In place of calculations or measurements, all entries below give a machine-learned model's estimate of what the named method would yield. Some random noise has been added.

ML-predicted r2SCAN interface segregation energy for Ti (hcp) on Ge(110) with substitutional In on the Ge site at the interface (remark: an idealized interface): -1.1 eV.
Density functional theory with ML-predicted r2SCAN puts the best-site segregation energy for the HfGe2/Si(110) interface with the Mo interstitial (remark: an idealized interface) at -1.57 eV.
For the energy of segregation (dopant at the optimal interface site minus dopant in the semiconductor) for the TiGe2 (C54)/Si(111) interface with the Hf_i defect (remark: an idealized interface), the ML-predicted r2SCAN value is -2.6 eV.
Q: What is the ML-predicted r2SCAN segregation energy (negative when the best interface site is more stable than a site inside the semiconductor) for an interface between YNi and Si(001) containing a single Au interstitial (remark: an idealized interface)? A: about -3.60 eV.
The ML-predicted r2SCAN value of the segregation energy (minimum dopant energy over interface sites minus its energy within the semiconductor) for S on the Si sublattice sitting between the VGe2 film and the SiGe(110) surface (remark: an idealized interface) is -2.49 eV.
We consider an interstitial Cu atom at the Si(111) face beneath a layer of NbCr2 (relaxed from COD 1524739) (remark: an idealized interface), for which the ML-predicted r2SCAN segregation energy (best interface site versus semiconductor bulk, negative values favour pile-up) is -1.91 eV.
